However they are worded, all statements below give machine-learned estimates of the named method's results, not calculations or measurements. Some random noise has been added.

Density functional theory with surrogate r²SCAN puts the interfacial segregation energy for an extra cobalt atom between lattice sites at the interface of Si(100) with an overlayer of ZrW2 (remark: an idealized interface) at -2.8 eV.
We consider phosphorus on the Si sublattice at the SiGe(100) face beneath a layer of CaSi (remark: an idealized interface), for which the surrogate r²SCAN dopant segregation energy (best interface site relative to the semiconductor interior, negative if the interface is preferred) is -1.8 eV.
Estimated interface segregation energy for an interstitial platinum atom in the interfacial region of Hf2Cu/SiGe(110) (remark: an idealized interface) (surrogate r²SCAN): -2.6 eV.
The surrogate r²SCAN data give the bulk-to-interface transfer energy (dopant energy at the best interface site minus that in the semiconductor) for an interface between Ca0.8Ge0.2O1.2 and SiGe(100) containing the Be_Si substitutional defect (remark: an idealized interface; a learned potential made the glass) as -0.6 eV.
With the surrogate r²SCAN functional, the interfacial segregation energy for the Y/Ge(111) interface with one titanium atom in an interstitial position (remark: an idealized interface) works out to about -3.01 eV.
